| Compound | Symmetry | Method | Room-temperature resistivity [μΩ cm] |
|---|---|---|---|
| Pd<sub>8</sub>SiTe<sub>2</sub> | C2/m | ML-PBEsol+SOC | 30.4 |
| IrGa<sub>2</sub> | Cmcm | ML-PBEsol | 20.7 |
| IrNi<sub>3</sub> | Pm-3m | ML-r²SCAN | 8.9 |
| TaCoTeAsP<sub>2</sub> | P-3m1 | ML-PBEsol | 44.7 |
| Sr4Mg34Pa3Ag9 | C2/m | ML-r²SCAN | 55 |
| ScVB<sub>2</sub> | Amm2 | ML-PBEsol | 28.9 |
| Mn7Al3Si3Mo6C | R-3 | ML-PBEsol+SOC | 143 |
| ScAgPtW2 | I-4m2 | ML-r²SCAN | 22.5 |